These calculated values have been blurred a little, so none is exact.

The short answer is that the approximate HSE06+SOC CBO (Ge relative to Al$_{0.1875}$Ga$_{0.8125}$As$_{0.875}$P$_{0.125}$) for Al$_{0.1875}$Ga$_{0.8125}$As$_{0.875}$P$_{0.125}$/Ge, pseudomorphic on GaAs(110) (remark: this method failed a lab check: barrier for electrons) is about -0.10 eV.
Going by approximate r2SCAN, the migration barrier for 3D percolation for diffusion of interstitial Ge in Cu$_{2}$O (copper(I) oxide) (No. 224, cuprite, doubly positive) should be 0.70 eV.
For reference, the approximate HSE06+SOC VBO (Hg$_{0.25}$Zn$_{0.75}$S$_{0.9375}$Te$_{0.0625}$ relative to AlAs$_{0.8125}$Sb$_{0.1875}$) for Hg$_{0.25}$Zn$_{0.75}$S$_{0.9375}$Te$_{0.0625}$/AlSb$_{0.1875}$As$_{0.8125}$, pseudomorphic on GaAs(110) is -0.8 eV.
The table lists the approximate HSE06 dopant energy difference (Si$_{0.75}$Ge$_{0.25}$ interior minus Si interior) for Li_i at the Si$_{0.75}$Ge$_{0.25}$/Si(001) heterointerface (1.69×10¹⁴ per cm²) (remark: the alloy is an ordered stand-in) as about -0.05 eV.
When substitutional Se on Ge or Si sites at the Ge/Si$_{0.25}$Ge$_{0.75}$(001) interface (1.59×10¹⁴ per cm²) (remark: the alloy is an ordered stand-in) is treated with approximate r2SCAN, the energy to transfer the dopant from the Si$_{0.25}$Ge$_{0.75}$ interior to the interface is about -0.1 eV.
At the approximate r2SCAN level, the migration energy along [1 0 0] for diffusion of interstitial Mo in SnO$_{2}$ (tin dioxide) (No. 136, rutile, triply positive, unpaired electrons: 3) (remark: At the lowest form or the saddle a carrier is only weakly bound, and spreads over much of the supercell; If the spin changes on the way, to 1 unpaired electrons, the barrier in r2SCAN could be as low as 1.38 eV; If the spin changes on the way, to 1 unpaired electrons, the barrier in HSE06 could be as low as 1.51 eV) is 1.55 eV.
Q: What is the approximate HSE06 ΔE$_{seg}$ (bulk Si → interface) for interstitial oxygen at the interface of silicon grown on (001)-oriented Si$_{0.75}$Ge$_{0.25}$ (1.66×10¹⁴ per cm²) (remark: the alloy is an ordered stand-in; a nearly equal site gives another shift)? A: 0.0 eV.
In approximate PBE0, the E(0/3-) - E$_{VBM}$ associated with C on Al's site next to F on O's site in alpha-Al2O3 (R-3c) (remark: C_Al–F_O(-3) has rearranged away from the named sites; C_Al–F_O can rearrange into a lower defect) is about 5.91 eV.
Using approximate r2SCAN+rVV10 with HSE06 band edges, we find that the VBO (Nb$_{2}$O$_{5}$ relative to ScNbO$_{4}$) for C2/c Nb2O5(111) on P2/c ScNbO4(010) is 0.3 eV.
Approximate r2SCAN+rVV10 with HSE06 band edges puts the CBO (HfSe$_{3}$ relative to CaGe$_{2}$O$_{5}$) for P21/m HfSe3(001) on P-1 CaGe2O5(10-1) at -3.08 eV.
